Estimates for ideal, clean interfaces

According to ML-r2SCAN+rVV10, F-43m GaAs(110) on Pbam Ca2SnO4(010) has a work of separation of 1.55 J/m^2.